Machine-learning estimates, not calculations

Within surrogate HSE06, a complex of Fe at a Zn site and a vacancy on the Zn site in zinc-blende ZnS is found to have a E_B (neutral) of 0.32 eV.
Within estimated HSE06, a complex of one Ta atom in place of a host Zn atom and Si occupying one Ga site at nearest-neighbour separation in crystalline InGaZnO4, with Ga and Zn ordered in rows is found to have an energy gain upon Si_Ga(+1) + Ta_Zn(+2) → Si_Ga–Ta_Zn(+3) of -0.48 eV.